# Estimates from a network trained on simulations

With ML-r2SCAN, we obtain for V(O)⁰ in Ba₂Ti₃O₈ (space group P2₁) (O-rich) a change in net magnetisation of 0.01 μB.
With ML-r2SCAN, we obtain for VRh5Ga4 (space group P4/mmm) a longitudinal sound velocity of 5.63 km/s.
With ML-r2SCAN+rVV10, we obtain for NpBr₄F (space group I4/m) a m*_DOS,h of 8.1 m₀.
With ML-r2SCAN+rVV10, we obtain for P63/mmc GaS(0001) on Pcca BiGaO3(100) a minimum distance across the interface d_min of 3.07 Å.
With ML-r2SCAN, we obtain for Sc15CuSi3Ni9 (space group C2/m) a current spin polarisation P of 2 %.
Calculations on La2CuSn3 (space group Fmmm) with ML-r2SCAN yield an interband ε_2 at 0.5 eV of 23.8.
With ML-r2SCAN, we obtain for Hf₄Mg₅In₆Ir₉Ru₆ (space group Imm2) a worst-axis resistivity scaling figure of merit ρ_0 × λ of 40.4 ×10⁻¹⁶ Ω m².
Calculations on the ZrSi₂(010) [Cmcm]/SrTiO₃(100) [Pm3̄m] interface with ML-r2SCAN+rVV10 yield an interfacial dipole energy of -0.47 eV.
With ML-r2SCAN, we obtain for FrH₃Br₄ (space group R3̄c) a cohesive energy per atom of 2.31 eV atom⁻¹.
With ML-r2SCAN+rVV10, we obtain for KMgI₂Br (space group Cmcm) an estimated electronic band gap E_g with SOC included of 3.67 eV.
Calculations on the CuZn(110)/PtSi(011) (MnP structure) interface with ML-r2SCAN+rVV10 (remark: this method failed a lab check) yield a contact angle of 59 degrees.
With ML-r2SCAN+rVV10, we obtain for I-42d ZnGeP2(110) on Pbam Bi2Al4O9(100) an interfacial dipole energy of 1.68 eV.